This document contains no calculations or measurements, only machine-learned estimates of what each named method would give. Some random noise has been added.

Using ML-HSE06, we find that the pair binding energy (energy of the isolated neutral defects minus that of the neutral pair) for the Pd_i defect in the first coordination shell of Li occupying one Sn site in SnO2 (P42/mnm) is 6.8 eV.
For the Ba_Zn substitutional defect directly beside Au at an interstitial site in ZnO, the binding energy (neutral pair relative to its separate neutral parts, positive if bound) expected from ML-HSE06 is 0.3 eV.
We consider an extra Cl atom on the monolayer adjacent to an extra Mn atom on the monolayer in monolayer MoSe2, for which the ML-HSE06 defect-pair binding energy (all species neutral, positive for attraction) is 2.9 eV.
What does ML-HSE06 give for the neutral-pair binding energy of the Cr_i defect and the C_Al substitutional defect side by side in Al2O3 (R-3c)? 3.96 eV.
ML-HSE06 predicts the binding energy (drop in energy from two distant neutral defects to one neutral pair) for the Pd_i defect and a single As atom replacing O on neighbouring sites in HfZrO4 (Pc) to be 4.1 eV.
Modelling the first-neighbour pair formed by F on the O sublattice and Mn substituting for Si in ZrSiO4 with ML-HSE06, one finds that the pair binding energy (energy of the isolated neutral defects minus that of the neutral pair) is 4.9 eV.
In ML-HSE06, the defect binding energy (pair and separate parts all uncharged, positive means bound) associated with a defect pair in tetragonal SrTiO3 with one Bi atom in place of a host O atom next to As substituting for Ti is 2.7 eV.
